# Estimates from a network trained on simulations for materials that may not exist (not calculations)

With ML-r2SCAN on a learned potential's paths, we obtain for Y diffusion via vacancies in LiEuYS3 [C2/m] (path: the easiest) a migration barrier of 2.10 eV.

With ML-r2SCAN+rVV10 with HSE06 band edges, we obtain for P6/mmm SrAg5(0001) on P42/mnm GeO2(110) (remark: this method failed a lab check) an electron barrier of 0.31 eV.

With ML-r²SCAN, we obtain for amorphous Ge54Si8Se38 (remark: a learned potential made the glass) a static dielectric constant of 18.6.

Calculations on BiCoWO6 [P3] with ML-r²SCAN yield an estimated band gap of 1.40 eV.

Calculations on a bilayer of Ti5As2Te4 with ML-r2SCAN+rVV10 (remark: this method failed a lab check) yield a work of separation of 0.378 J/m².

Calculations on Na(110) on SnO2-ended BaSnO3(001) (cubic perovskite structure) with ML-r2SCAN+rVV10 with HSE06 band edges yield an electron barrier of -0.74 eV.

With ML-r2SCAN with HSE06 band edges, we obtain for the HfGe/4H-SiC(000-1) interface (remark: this method failed a lab check) an electron barrier of 1.13 eV.

Calculations on Cu2HgGeTe4 [Fdd2] with ML-r2SCAN+rVV10 yield an estimated band gap of 0.00 eV.

Calculations on a dilute Sn solute in Pd [P63/mmc] with ML-r²SCAN yield a heat of solution from its element of -1.95 eV.

Calculations on I41/a SrAu2O4(100) on P63mc ZnO(10-10) with ML-r2SCAN+rVV10 with HSE06 band edges yield a valence offset (film less substrate) of -0.05 eV.

Calculations on the (112) surface of Sc2Ni3IrP4 [P4mm] with ML-BEEF-vdW, on RPBE's structures yield an adsorption energy of O by BEEF-vdW of -0.57 eV.

Calculations on Mg and Zn on each other's sites in ordered LaMg0.5Zn2.5 [Cmcm] (charge: 0) with ML-r²SCAN yield an energy to exchange two nearby atoms of 0.00 eV.

Calculations on PtZn3 [I4/mmm] with ML-r²SCAN yield a bulk modulus of 152 GPa.

Calculations on the (230) surface plane of Hf2B [Pmn21] with ML-r²SCAN yield a work function of 3.69 eV.

With ML-r2SCAN with hybrid band edges, we obtain for Al0.9Ho0.1O1.29N0.14 on top of GaN (remark: a learned potential made the glass; this method failed a lab check; 4f levels left out) an electron barrier of 2.25 eV.

Calculations on Dy migration by the vacancy mechanism in DyO(NO3) [Aem2] (charge: 3, path: the easiest) with ML-r2SCAN on a learned potential's paths yield a migration barrier of 2.40 eV.

Calculations on CuSnV2O8 [C2/m] with ML-r²SCAN (remark: without LO-TO splitting) yield a highest zone-center phonon of 958 cm-1.

With ML-r²SCAN, we obtain for La2InSi [Amm2] a shear modulus of 34.5 GPa.

Calculations on In0.4375Al0.5625As0.8125P0.1875/In0.8125Al0.1875As0.25P0.75 on AlAs(001) with ML-HSE06 + SOC (remark: this method failed a lab check) yield a hole barrier from the first layer into the second of 0.04 eV.

Calculations on the α-FeSi2/InAlAs2(001) interface with ML-r2SCAN with HSE06 band edges (remark: this method failed a lab check) yield an electron barrier of 0.60 eV.

With ML-r2SCAN+rVV10, we obtain for rhombohedral Bi(0001) grown on orthorhombic PbZrO3(001) (remark: this method failed a lab check) a work of separation of 0.45 J/m².

Calculations on Cs2NaAs3O9 [P63/m] with ML-r²SCAN yield a bulk modulus of 29.4 GPa.

With ML-r²SCAN, we obtain for Zr2PdPt3 [P4mm] a bulk modulus of 194 GPa.

Calculations on the (100) surface plane of Cs5AgNi2Al2O10 [Fmm2] with ML-r2SCAN+U yield an ionization potential of 3.71 eV.

Calculations on Ca0.5Pb0.5Zr0.75Sn0.25O3/LaScO3 (substrate: LaInO3(001)) with an ML model of a dielectric-dependent hybrid + SOC (remark: this method failed a lab check) yield a hole barrier from the first layer into the second of 0.84 eV.

Calculations on Pt9Sn2Ge [P4/mmm] with ML-r²SCAN yield a shear modulus of 63 GPa.

With ML-r2SCAN+rVV10 with HSE06 band edges, we obtain for cubic SrS(100)/PbFCl-type LaSF(001) a valence offset (film less substrate) of 0.68 eV.

Calculations on I4/mmm Ba4As2O(001) on Fm-3m LiI(100) with ML-r2SCAN+rVV10 (remark: this method failed a lab check) yield a work of separation of 0.49 J/m².

With ML-r2SCAN with hybrid band edges, we obtain for amorphous Y0.8Al0.2O1.5 on Si (remark: a learned potential made the glass; this method failed a lab check) an electron barrier of 1.81 eV.

With ML-r2SCAN+rVV10 with HSE06 band edges, we obtain for Sr-terminated SrHfO3(010) covered by Cd(0001) an electron barrier of 2.66 eV.

Calculations on a-Si32.9Al5.4O37.7N24.1 with ML-r2SCAN+rVV10 (remark: a learned potential made the glass) yield a density of 2.71 g/cm³.

With ML-r2SCAN+D3, we obtain for amorphous germanium-silicon-tellurium-selenium (40 at.% Ge, 9 at.% Si, 13 at.% Te and 38 at.% Se) (remark: a learned potential made the glass) a formation energy of -0.10 eV/atom.